Estimated by a model fitted to DFT

Calculations on Pnma Mg2SiO4(101) on R-3m CuInO2(11-20) with ML-r²SCAN+rVV10 yield a work per unit area to separate the interface into two free surfaces of 2.04 J/m2.
Calculations on Fm-3m Ir(110) on Pm-3m ScPt3(100) with ML-r²SCAN+rVV10 yield a work per unit area to separate the interface into two free surfaces of 4.69 J/m2.
Calculations on Fdd2 Y3Ge5(010) on Fm-3m LiI(111) with ML-r²SCAN+rVV10 (remark: this method failed a lab check: work of separation) yield a work per unit area to separate the interface into two free surfaces of 0.56 J/m2.
With ML-r²SCAN+rVV10, we obtain for tetragonal PbTiO3(100)/rhombohedral NaLuS2(10-14) a work per unit area to separate the interface into two free surfaces of 1.64 J/m2.
Calculations on rhombohedral KLuS2(0001)/orthorhombic InPO4(010) with ML-r²SCAN+rVV10 yield a work per unit area to separate the interface into two free surfaces of 0.57 J/m2.
Calculations on L12 CuAu3(110)/orthorhombic PtSi(011) with ML-r²SCAN+rVV10 yield a work per unit area to separate the interface into two free surfaces of 2.49 J/m2.
With ML-r²SCAN+rVV10, we obtain for P21/m MoTe2(001) on Cmcm BaZnOS(110) (remark: this method failed a lab check: work of separation) a work per unit area to separate the interface into two free surfaces of 0.52 J/m2.
Calculations on P-62m Pt2Ge(11-21) on Pm-3m Ti3InN(111) with ML-r²SCAN+rVV10 yield a work per unit area to separate the interface into two free surfaces of 4.17 J/m2.